Estimates, from a fitted model

Columns: ML-estimated enthalpy of formation [eV/at.]; ML-estimated average volume per atom [Å³ per atom]; ML-estimated rigidity modulus [GPa]
RhV₂ is -0.27, 13.67, 77
CoHCI₂Cl₃ is -0.37, 26.4, 5.3
Bi₂Se₁.₂₂Te₁.₇₈ is -0.21, 31.8, 19.1
CoGd is -0.17, 20.1, 30.8
BrRh is -0.28, 21.3, 16.8
GeS₄Zn₂ is -0.79, 21.1, 26.6
ReK4PO4 is -1.94, 19.22, 18.0
Cl₂H₂O₇Sr is -0.87, 12.91, 13.8